Output of a DFT surrogate for materials that may not exist:

The (0 1 0) surface of Ca40Zn7SnN32 [Imm2] was studied in ML-r²SCAN, where its VBM depth below vacuum equals 2.61 eV.
Within ML-r2SCAN with HSE06 band edges, Cr_Nb in Mg4Nb2O9 [P-3c1] (remark: further charges may be stable) is found to have a (0/-) acceptor level above the valence band of 2.43 eV.
Within ML-r2SCAN+rVV10, F-43m GaSb(110) on Pmc21 AlGaN2(100) [wurtzite (11-20)] (remark: this method failed a lab check) is found to have a work of interfacial separation of 0.98 J/m2.
Ag2MgSiTe4 [P4_2/mmc] was studied in ML-r²SCAN, where its electronic part of the relative permittivity (εel) equals 8.1.
KRb2Sm3S6 [Pna2_1] was studied in ML-r2SCAN and r2SCAN+rVV10, where its electronic part of the relative permittivity (εel) equals 4.73.
Within ML-HSE, amorphous Se oxynitride with 37% N (remark: a learned potential made the glass) is found to have an estimated E_gap (incl. tail states) of 3.15 eV.
Within ML-r²SCAN, boron aluminum phosphorus germanium oxide glass (B0.46Al0.22P0.17Ge0.15O1.745) (remark: a learned potential made the glass) is found to have a dielectric constant κ (static) of 4.54.
Within an ML model of a dielectric-dependent hybrid + spin-orbit coupling, the junction between β-Ga1.75In0.25O3 and β-AlGa0.75In0.25O3 (substrate: β-In0.25Ga1.75O3(010)) (remark: this method failed a lab check) is found to have a conduction band offset of β-AlIn0.25Ga0.75O3 with respect to β-In0.25Ga1.75O3 of 0.81 eV.